Estimates for ideal, clean interfaces

Crystal	Functional	Remark	Work of separation [J/m²]
R-3c Al2O3(01-12) on P42/mmc PtS(001)	ML-estimated r2SCAN+rVV10	-	0.6
Ni<sub>2</sub>In<sub>3</sub>(10-10)/BeF<sub>2</sub>(10-11)	ML-estimated r2SCAN+rVV10	this method failed a lab check: work of separation	0.5
BaMoO<sub>3</sub>(111)/β-Co(111)	ML-estimated r2SCAN+rVV10	-	3.1
Ru(0001)–TiAl-terminated Ti<sub>3</sub>AlN(001) interface	ML-estimated r2SCAN+rVV10	this method has passed no lab check, and failed one on pairs that react	4.7
Sn(110)/ScPd<sub>3</sub>(100)	ML-estimated r2SCAN+rVV10	-	2.9
TiAl₃ (001) grown on RbLaS₂ (101̄4)	ML-estimated r2SCAN+rVV10	this method failed a lab check: work of separation	0.8
I4/mcm Ta5Si3(101) on I4/mcm Ta5Ge3(110)	ML-estimated r2SCAN+rVV10	-	4.9
NiAs(10-10)/LaPb<sub>3</sub>(100)	ML-estimated r2SCAN+rVV10	-	1.7
ZnGeAs<sub>2</sub>(110)/CaS(100)	ML-estimated r2SCAN+rVV10	-	0.5
P4mm BaTiO3(100) on Pa-3 RuTe2(100)	ML-estimated r2SCAN+rVV10	-	0.5
NiAl(110)–Sn-terminated Ti<sub>2</sub>SnC(0001) interface	ML-estimated r2SCAN+rVV10	this method has passed no lab check, and failed one on pairs that react	2.1
P63/mmc Ru(10-10) on P4/mmm TaRu(111)	ML-estimated r2SCAN+rVV10	-	5.3
AlB<sub>2</sub>(10-11)/TiW(100) [bcc (100)]	ML-estimated r2SCAN+rVV10	-	3.9
Fm-3m Pb(111) on F-43m TiPtGe(100)	ML-estimated r2SCAN+rVV10	this method failed a lab check: work of separation	1.7
NdCd(111)/Ta<sub>2</sub>GaC(0001)	ML-estimated r2SCAN+rVV10	-	3.3
SrCN<sub>2</sub>(01-12)/PbI<sub>2</sub>(0001) [4H polytype]	ML-estimated r2SCAN+rVV10	-	0.3